Surrogate-model predictions

Task: estimate the ML-estimated r2SCAN meta-GGA result for Pt migration by the interstitial mechanism in La2O3 (P-3m1) (hexagonal, charge +1).
Answer: migration barrier 0.84 eV

Task: estimate the surrogate HSE06 hybrid DFT result for Na on Ga's site next to Se on As's site in zinc-blende GaAs (F-43m).
Answer: binding energy (positive if they attract) (Na_Ga(-1) + Se_As(+1) → Na_Ga–Se_As(0)) 0.88 eV

Task: estimate the estimated HSE06 hybrid DFT result for interstitial O neighboring La incorporated on the Ce sublattice in ceria (CeO2) (remark: shallow levels aren't counted).
Answer: transition level above valence band (-1/-3) 2.54 eV

Q: What does ML-estimated HSE06 hybrid DFT give for Ni at an interstitial site neighboring Sb incorporated on the Sn sublattice in rutile SnO2 (P4_2/mnm) (remark: shallow levels aren't counted)?
A: The transition level above valence band (+3/+2) is 1.48 eV.

Q: What does estimated HSE06 hybrid DFT give for Ta incorporated on the Cd sublattice neighboring In incorporated on the Cd sublattice in CdTe?
A: The binding energy (positive if they attract) (In_Cd(+1) + Ta_Cd(+1) → In_Cd–Ta_Cd(+2)) is -0.19 eV.

Task: estimate the surrogate HSE06 hybrid DFT result for Sr on Ge's site next to interstitial Co in alpha-quartz GeO2 (P3121) (remark: shallow levels aren't counted).
Answer: transition level above valence band (0/-1) 3.26 eV

Q: What does ML-HSE06 hybrid DFT give for Si on In's site next to Zn on Ga's site in CuAu-I ordered InGaAs2 (P-4m2) (an ordered alloy)?
A: The binding energy (positive if they attract) (Si_In(+1) + Zn_Ga(-1) → Si_In–Zn_Ga(0)) is 0.32 eV.

Q: What does ML-predicted HSE06 hybrid DFT give for Co at an interstitial site neighboring Sc incorporated on the Hf sublattice in monoclinic HfO2?
A: The binding energy (positive if they attract) (Sc_Hf(-1) + Co_i(+2) → Sc_Hf–Co_i(+1)) is 0.8 eV.

Q: What does ML-estimated HSE06 hybrid DFT give for F on C's site next to interstitial Cl in 4H-SiC (P63mc)?
A: The binding energy (positive if they attract) (Fermi level at mid-gap) is 2.21 eV.

Task: estimate the ML-predicted HSE06 hybrid DFT result for a N vacancy neighboring C incorporated on the Al sublattice in AlN (remark: shallow levels aren't counted).
Answer: transition level above valence band (-2/-3) 5.13 eV

Q: What does ML-estimated HSE06 hybrid DFT give for Li at an interstitial site neighboring F incorporated on the Ge sublattice in zinc blende Si0.5Ge0.5 (ordered arrangement of the alloy atoms)?
A: The binding energy (positive if they attract) (between neutral defects) is 1.59 eV.

Q: What does ML-HSE06 hybrid DFT give for Al on Ca's site next to interstitial N in CaF2 (Fm-3m) (remark: shallow levels aren't counted)?
A: The transition level above valence band (0/-2) is 9.01 eV.